All results below come from a machine-learned surrogate that estimates what the named method would give; none is a calculation or measurement. Some random noise has been added.

Entry for the Zn(0001)/Ti-terminated Ti2AlC(0001) stack with 0.56 ML of hydrogen between the layers (remark: not checked against measurements): ML-predicted r2SCAN work of separation after relaxation = about 1.22 J/m^2.
The predicted relaxed separation work (lower of the values for leaving the impurity on the film or on the substrate) for the Rh(001)/ScPO4(100) stack with magnesium at an areal density of 12.3 nm^-2 between the layers (remark: this method failed a lab check: a work of adhesion's change between two substrates), using ML-predicted r²SCAN+rVV10, is 1.3 J/m^2.
The ML-predicted r²SCAN+rVV10 result for the relaxed film-substrate work of separation of the Nb(110)/HfSiO4(101) interface with 10.9 atoms/nm² of magnesium (remark: this method failed a lab check: a work of adhesion's change between two substrates) is 1.6 J/m^2.
At the ML-predicted r2SCAN level, the relaxed film-substrate work of separation for the Ba(110)/Zr-terminated ZrB2(0001) boundary decorated with boron at 2.00 monolayer coverage (remark: not checked against measurements) is 2.3 J/m^2.
Result for the interface between Au(001) and Al-terminated Nb2AlC(0001) containing 13.0 atoms of hydrogen per square nanometre (remark: this method has passed no lab check, and failed one on pairs that react), ML-predicted r²SCAN+rVV10 level, relaxed separation energy per unit area: about 1.5 J/m^2.
Within the ML-predicted r2SCAN approximation, the relaxed work of adhesion for SrF2(111) covered first with fluorine at 2/3 monolayer coverage and then with Ta(110) (remark: not checked against measurements) takes the value 0.3 J/m^2.
The ML-predicted r2SCAN value of the interfacial work of separation for the Ni(001)/zinc blende-type SiC(110) junction incorporating magnesium at 3/4 monolayer coverage (remark: not checked against measurements) is 2.2 J/m^2.
For Ni(111) on ZnAl2O4(001) with carbon at 3.8 atoms per nm² between them (remark: this method failed a lab check: a work of adhesion's change between two substrates), we find the ML-predicted r²SCAN+rVV10 interfacial work of separation (both surfaces relaxed, impurity retained by the one that binds it more strongly) to be 1.4 J/m^2.
The separation energy per unit area (after relaxation, impurity kept on the side that minimizes the energy) that ML-predicted r2SCAN assigns to a film of Ag(111) on WSi2(001) with oxygen at 6.1 atoms per nm² at the interface (remark: not checked against measurements) is 0.7 J/m^2.
Property: film-substrate work of separation (including relaxation, with the impurity remaining on the surface where it is more stable); system: Zr(0001)/Ti-terminated TiB2(0001) with 1.9e14 atoms/cm² of nitrogen between film and substrate (remark: this method has passed no lab check, and failed one on pairs that react); ML-predicted r²SCAN+rVV10 value: about 4.3 J/m^2.
In the ML-predicted r²SCAN+rVV10 description of the Ag(111)/WB(112) interface with 6.9 atoms of oxygen per square nanometre (remark: this method has passed no lab check, and failed one on pairs that react), the relaxed separation work (lower of the values for leaving the impurity on the film or on the substrate) is 0.88 J/m^2.
System: the Sn(100)/LiTaO3(11-20) stack with 2.5e14 atoms/cm² of oxygen between the layers (remark: not checked against measurements); functional: ML-predicted r2SCAN; relaxed interfacial work of separation: 0.8 J/m^2.
